Estimates, from a fitted model

ML-estimated static dielectric constant:
Be0.05Hg0.95Se | 24.4
Sr2Mg2Sb2O | 18.2
CaSi(GeO3)3 | 9.1
BeAlGeO4(OH) | 7.1
SrErBrO5 | 11.0
calcium tetraborate (CaB4O7) | 9.4
K2LiGdMo3O12 | 8.1
MgTiTa2O8 | 27.5
Sr2Ti(GeO4)2 | 20.6
Zn2Si (Fm-3m) | 20.2
HoGaS3 (Pnma, no. 62) | 13.2
Ga0.88In0.12P | 11.3
TiCuO3 | 19.1
Sr2CoTe2O7 | 11.5
MgMoS4 | 8.3
NdIO | 12.2
Rb2PtO3 | 7.6
NdYO3 | 21.9
Na4Zr5O12 (P-3m1, no. 164) | 24.0
KEuO2 | 12.5
EuTi0.96Nb0.04O3 | 72
Be0.96Co0.04O | 7.5
strontium magnesium tantalate (Sr3MgTa2O9) | 27.4
HoTi7O13 | 24.0
Ba3Al8CO17 | 9.2
Na2TeH10Br2O14 | 6.1
Yb2Ba9Ti6O24 | 29.3
Ba1.92Nd0.04Ce0.04MgGe0.4Si1.6O7 | 8.9
CrIO | 8.6
Y2MoS3N1.2O10.8 | 9.2
K2As2PdO7 | 6.1
Al6Zn3BiB3O18 | 13.9